Estimated by a model fitted to DFT

L12 ThRh3(111) grown on hexagonal Pt2Ge(11-21) by estimated r²SCAN+rVV10 => work of interfacial separation 3.54 J/m²
orthorhombic V3B4(001) grown on face-centered cubic Au(110) by estimated r²SCAN+rVV10 => work of interfacial separation 3.83 J/m²
P-3m1 PtSe2(0001) on R-3m KLuS2(10-14) by estimated r²SCAN+rVV10 (remark: this method failed a lab check: work of separation) => work of interfacial separation 0.39 J/m²
Fm-3m Cu(100) on Pa-3 PdSb2(100) by estimated r²SCAN+rVV10 => work of interfacial separation 1.9 J/m²
PbFCl-type LaSF(101) grown on rhombohedral LiCoO2(10-14) by estimated r²SCAN+rVV10 => work of interfacial separation 0.56 J/m²
D019 Ti3Al(10-10) grown on tetragonal NbRu(101) by estimated r²SCAN+rVV10 => work of interfacial separation 4.47 J/m²
A15 Nb3Au(100) grown on hexagonal MoP(10-10) by estimated r²SCAN+rVV10 => work of interfacial separation 3.62 J/m²
trigonal Ta2C(01-11) grown on hcp Er(10-10) by estimated r²SCAN+rVV10 => work of interfacial separation 3.09 J/m²
tetragonal V3B2(100) grown on orthorhombic KAuO2(010) by estimated r²SCAN+rVV10 (remark: this method failed a lab check: work of separation) => work of interfacial separation 2.35 J/m²
orthorhombic Sb2Se3(101) grown on orthorhombic CaSnO3(001) by estimated r²SCAN+rVV10 => work of interfacial separation 0.57 J/m²
tetragonal ZrAl3(001) grown on tetragonal CoGa3(100) by estimated r²SCAN+rVV10 => work of interfacial separation 2.78 J/m²
P63/mcm Y5Ge3(0001) on Fm-3m Na2Te(111) by estimated r²SCAN+rVV10 (remark: this method failed a lab check: work of separation) => work of interfacial separation 0.97 J/m²
Ga(010) on a quartz-type GeO2(0001) substrate by estimated r²SCAN+rVV10 (remark: this method failed a lab check: a work of adhesion's change between two substrates) => work of separation (WoS) 0.3 J/m²
Fm-3m Ag(110) on Cmc21 Si2N2O(100) by estimated r²SCAN+rVV10 (remark: this method failed a lab check: work of separation) => work of interfacial separation 1.74 J/m²
fluorite-type PtIn2(110) grown on cubic TiRu(110) by estimated r²SCAN+rVV10 => work of interfacial separation 3.75 J/m²
Im-3m W(100) on R-3m Ti5Al2C3(0001) by estimated r²SCAN+rVV10 => work of interfacial separation 4.65 J/m²